Estimates for ideal, clean interfaces

compound, method, remark, work of separation [J/m²]
tetragonal HfO2(101)/cubic SnF3(111) junction, estimated r²SCAN+rVV10, -, 0.9
rhombohedral Mo3Te4(10-11)/hexagonal Ti2AlN(0001) junction, estimated r²SCAN+rVV10, -, 2.5
cubic ZrMo2(100)/cubic AuZn(111) junction, estimated r²SCAN+rVV10, -, 3.7
cubic ErMg(111)/orthorhombic PtGe2(101) junction, estimated r²SCAN+rVV10, -, 3.1
RuAl(110)/ZrN(110) interface, estimated r²SCAN+rVV10, "this method has passed no lab check, and failed one on pairs that react", 3.5
tetragonal AgGaTe2(110)/tetragonal BaTiO3(210) junction, estimated r²SCAN+rVV10, -, 0.8
Fe(110)/B-terminated ScB2(11−21) interface, estimated r²SCAN+rVV10, "this method has passed no lab check, and failed one on pairs that react", 4.7
Fm-3m LaH2(111) on P6/mmm NbAu2(11-20), estimated r²SCAN+rVV10, -, 2.5
cubic ZrIr3(111)/tetragonal CoPt(100) junction, estimated r²SCAN+rVV10, -, 4.3
Ni(001) on K-ended KMgF3(001) (cubic perovskite structure), estimated r²SCAN+rVV10, this method failed a lab check: a work of adhesion's change between two substrates, 0.4
Fm-3m Al(111) on Cmmm CdUO4(010), estimated r²SCAN+rVV10, this method failed a lab check: work of separation, 1.4
Al3Sc(111)/anatase-structured TiO2(001) interface, estimated r²SCAN+rVV10, this method failed a lab check: a work of adhesion's change between two substrates, 1.6